Machine-learning estimates for materials that may not exist (not simulated directly)

With ML-r2SCAN, we obtain for monoclinic Zn8Ga12Fe15 (C2/m) a K_0 of 116 GPa. Calculations on tetragonal Cs2NaY3NbS9 (P42/mmc) with ML-r2SCAN+rVV10 yield a K_0 of 47.2 GPa. Calculations on tetragonal V4Mo5Ir (P4/mmm) with ML-r2SCAN yield a K_0 of 256 GPa. With ML-r2SCAN, we obtain for monoclinic Ba4PbBi3O12 (C2/m) a K_0 of 114 GPa.